a-FeCrTaB (atomic ratio Fe:Cr:Ta:B = 55:9:6:30) | ML-r2SCAN (remark: a learned potential made the glass) | formation energy per atom (E_form): 0.0 eV atom⁻¹
amorphous Si46La41Al13 oxynitride with 15% N | ML-r²SCAN+rVV10 (remark: a learned potential made the glass) | formation energy per atom (E_form): -3.1 eV atom⁻¹
melt-quenched amorphous P–B–Li–Si–O (17.9 at.% P, 7.4 at.% B, 7 at.% Li, 2.8 at.% Si and 64.9 at.% O) | ML-r²SCAN+rVV10 (remark: a learned potential made the glass) | formation energy per atom (E_form): -2.5 eV atom⁻¹
amorphous Si67P17Ca16 oxide | ML-r²SCAN+rVV10 (remark: a learned potential made the glass) | formation energy per atom (E_form): -2.9 eV atom⁻¹
melt-quenched amorphous P–B–O (27.7 at.% P, 1.2 at.% B and 71.1 at.% O) | ML-r²SCAN+rVV10 (remark: a learned potential made the glass) | formation energy per atom (E_form): -2.2 eV atom⁻¹
amorphous Si64Zn21Hf15 oxide | ML-r²SCAN+rVV10 (remark: a learned potential made the glass) | formation energy per atom (E_form): -2.9 eV atom⁻¹
melt-quenched amorphous Al–In–O (28.8 at.% Al, 11.2 at.% In and 60 at.% O) | ML-r²SCAN+rVV10 (remark: a learned potential made the glass) | formation energy per atom (E_form): -2.8 eV atom⁻¹
amorphous Si67C12N11B10 at 2.284 g/cm³ | ML-r²SCAN+rVV10 (remark: a learned potential made the glass) | formation energy per atom (E_form): 0.1 eV atom⁻¹
amorphous Al77Cu23 oxide | ML-r²SCAN+rVV10 (remark: a learned potential made the glass) | formation energy per atom (E_form): -2.9 eV atom⁻¹
melt-quenched amorphous Zr–Lu–O (30.5 at.% Zr, 3.4 at.% Lu and 66.1 at.% O) | ML-r²SCAN+rVV10 (remark: a learned potential made the glass) | formation energy per atom (E_form): -3.7 eV atom⁻¹
a-FeZrAlB (atomic ratio Fe:Zr:Al:B = 45:24:19:12) | ML-r2SCAN (remark: a learned potential made the glass) | formation energy per atom (E_form): -0.1 eV atom⁻¹
a-FeCoNiB (atomic ratio Fe:Co:Ni:B = 61:15:11:13) | ML-r2SCAN (remark: a learned potential made the glass) | formation energy per atom (E_form): 0.0 eV atom⁻¹
amorphous Al38B38Si24 oxynitride with 25% N | ML-r²SCAN+rVV10 (remark: a learned potential made the glass) | formation energy per atom (E_form): -2.4 eV atom⁻¹
amorphous Ge33Si11Nb41Sb15 | ML-r²SCAN+rVV10 (remark: a learned potential made the glass) | formation energy per atom (E_form): -0.1 eV atom⁻¹
melt-quenched amorphous InGeSbTe (atomic ratio In:Ge:Sb:Te = 21:30:15:34) | ML-r²SCAN+rVV10 (remark: a learned potential made the glass) | formation energy per atom (E_form): 0.0 eV atom⁻¹
melt-quenched amorphous Ga–Sn–In–O (15.7 at.% Ga, 12.7 at.% Sn, 9 at.% In and 62.5 at.% O) | ML-r²SCAN+rVV10 (remark: a learned potential made the glass) | formation energy per atom (E_form): -1.9 eV atom⁻¹
melt-quenched amorphous Si–Nb–Ga–Ge–O (15.2 at.% Si, 7.6 at.% Nb, 6 at.% Ga, 4.3 at.% Ge and 66.9 at.% O) | ML-r²SCAN+rVV10 (remark: a learned potential made the glass) | formation energy per atom (E_form): -2.6 eV atom⁻¹
melt-quenched amorphous TiGeTeSe (atomic ratio Ti:Ge:Te:Se = 15:18:34:33) | ML-r²SCAN+rVV10 (remark: a learned potential made the glass) | formation energy per atom (E_form): -0.3 eV atom⁻¹
melt-quenched amorphous Si–Mg–O–N (37.1 at.% Si, 6 at.% Mg, 10.2 at.% O and 46.6 at.% N) | ML-r²SCAN+rVV10 (remark: a learned potential made the glass) | formation energy per atom (E_form): -1.4 eV atom⁻¹
melt-quenched amorphous GaSbTe (atomic ratio Ga:Sb:Te = 19:47:34) | ML-r²SCAN+rVV10 (remark: a learned potential made the glass) | formation energy per atom (E_form): -0.1 eV atom⁻¹
amorphous Si70Ta15Al10Pb5 oxide | ML-r²SCAN+rVV10 (remark: a learned potential made the glass) | formation energy per atom (E_form): -2.9 eV atom⁻¹
melt-quenched amorphous In–Zr–Zn–Sn–O (14.6 at.% In, 8.8 at.% Zr, 7.7 at.% Zn, 7.3 at.% Sn and 61.7 at.% O) | ML-r²SCAN+rVV10 (remark: a learned potential made the glass) | formation energy per atom (E_form): -2.2 eV atom⁻¹
amorphous Sn44Ga33In23 oxide | ML-r²SCAN+rVV10 (remark: a learned potential made the glass) | formation energy per atom (E_form): -1.8 eV atom⁻¹
melt-quenched amorphous Al–Si–Ca–O (15.4 at.% Al, 15.1 at.% Si, 8.1 at.% Ca and 61.4 at.% O) | ML-r²SCAN+rVV10 (remark: a learned potential made the glass) | formation energy per atom (E_form): -3.2 eV atom⁻¹
a-CoLaY (atomic ratio Co:La:Y = 71:17:12) | ML-r2SCAN (remark: a learned potential made the glass) | formation energy per atom (E_form): 0.0 eV atom⁻¹
melt-quenched amorphous Ta–Zn–O (27.6 at.% Ta, 1.8 at.% Zn and 70.7 at.% O) | ML-r²SCAN+rVV10 (remark: a learned potential made the glass) | formation energy per atom (E_form): -3.0 eV atom⁻¹
melt-quenched amorphous SiC:H (73 at.% Si, 14 at.% C and 13 at.% H, mass density 2.362 g cm⁻³) | ML-r²SCAN+rVV10 (remark: a learned potential made the glass) | formation energy per atom (E_form): 0.2 eV atom⁻¹
amorphous Sb26Te26Se48 | ML-r²SCAN+rVV10 (remark: a learned potential made the glass) | formation energy per atom (E_form): -0.1 eV atom⁻¹
melt-quenched amorphous Al–Nb–La–O (22.4 at.% Al, 11 at.% Nb, 2.1 at.% La and 64.4 at.% O) | ML-r²SCAN+rVV10 (remark: a learned potential made the glass) | formation energy per atom (E_form): -3.1 eV atom⁻¹
melt-quenched amorphous Ti–Ta–Ge–O (12.6 at.% Ti, 11.3 at.% Ta, 7.5 at.% Ge and 68.6 at.% O) | ML-r²SCAN+rVV10 (remark: a learned potential made the glass) | formation energy per atom (E_form): -2.8 eV atom⁻¹
melt-quenched amorphous BaPTe (atomic ratio Ba:P:Te = 24:23:53) | ML-r²SCAN+rVV10 (remark: a learned potential made the glass) | formation energy per atom (E_form): -0.6 eV atom⁻¹
melt-quenched amorphous Al–Zr–Mg–O (14.2 at.% Al, 13.8 at.% Zr, 11.5 at.% Mg and 60.5 at.% O) | ML-r²SCAN+rVV10 (remark: a learned potential made the glass) | formation energy per atom (E_form): -3.3 eV atom⁻¹